{"formula": "Ta6Nb12Mo9Ru6W26", "sg": "Imm2", "xc": "ML-r2SCAN", "modulus of rigidity (G) [GPa]": 125}
{"formula": "PdPtZn3", "sg": "Cmcm", "xc": "ML-PBEsol", "modulus of rigidity (G) [GPa]": 52}